Estimates for ideal, clean interfaces

When K3Sb(0001) (P63/mmc) covered by VIr3(110) (Pm-3m) is calculated with ML-predicted r2SCAN+rVV10 (remark: this method failed a lab check: work of separation), the work of separation is 1.56 J/m².
We ran ML-predicted r2SCAN+rVV10 on NdPO4(010) (P21/c) covered by In(110) (I4/mmm) (remark: this method failed a lab check: work of separation) and found that its work of separation is 0.38 J/m².
We ran ML-predicted r2SCAN+rVV10 on Pb(111) (Fm-3m) covered by HoTl(111) (Pm-3m) and found that its work of separation is 1.44 J/m².
We ran ML-predicted r2SCAN+rVV10 on Sn-terminated Zr2SnC(0001) (211 MAX type) covered by La(001) (remark: this method has passed no lab check, and failed one on pairs that react) and found that its work of separation is 2.7 J/m².